Surrogate-model predictions

ML-predicted HSE06 gives a Te_O substitution beside F at an O site in monoclinic HfO2 (space group P21/c) a binding energy for all-neutral constituents of 0.76 eV.

estimated HSE06 predicts that yttrium in place of one silicon atom paired with a potassium interstitial in α-quartz SiO2 has a charge-conserving binding energy for Y_Si(-1) + K_i(+1) → Y_Si–K_i(0) of 1.43 eV.

surrogate HSE06 gives the Co_i-K_i complex in α-Al2O3 (space group R-3c) (remark: shallow levels aren't counted) a location of ε(+1/0) above the valence band edge of 6.51 eV.

estimated HSE06 gives sodium replacing gallium neighboring a vanadium interstitial defect in indium gallium zinc oxide InGaZnO₄ (space group P2/m) (chemically ordered alloy) a binding energy Eb (positive means attraction) for (Na_{Ga}–vanadiumᵢ)•• formed from Na_{Ga}′ + vanadiumᵢ••• of 2.08 eV.

estimated HSE06 predicts that a complex of Ba substituting for Mo and Sn on the Mo site in bulk 2H-MoS2 has a binding energy for E_F pinned at the valence band's top of 0.92 eV.

ML-estimated r2SCAN predicts that Zn on the Ga site paired with a Ga vacancy [-3] in Ga2O3 (space group C2/m) (β-phase) has a long-range migration barrier of 2.16 eV.

estimated r2SCAN predicts that Cr_i [0] in Si (space group Fd-3m) (diamond-cubic) has an activation energy for migration of 0.85 eV.

estimated HSE06 gives Mo on Ga's site next to interstitial Be in wurtzite GaN (space group P63mc) (remark: shallow levels aren't counted) a E(+4/+3) − E_VBM of 0.66 eV.

ML-HSE06 predicts that a single Ag atom replacing Zr next to the Cu_Hf substitutional defect in Hf0.5Zr0.5O2 in hafnia's polar orthorhombic form, with Hf and Zr in alternate (001) planes (remark: shallow levels aren't counted) has a depth of the -2/-3 level below the CBM of 3.82 eV.

estimated HSE06 gives As on the Al site paired with a Li atom occupying an Al site in wurtzite AlN a binding energy (positive if they attract) (between neutral defects) of 5.75 eV.

ML-predicted HSE06 gives phosphorus substituting for zirconium paired with silicon replacing a zirconium atom in monoclinic ZrO2 (remark: shallow levels aren't counted) a transition level above valence band (-3/-4) of 5.17 eV.

ML-predicted HSE06 predicts that Ti_Ge bound to a nearest-neighbour Ge vacancy carrying total charge -1 in Ge (diamond-cubic) has a diffusion barrier of 1.33 eV.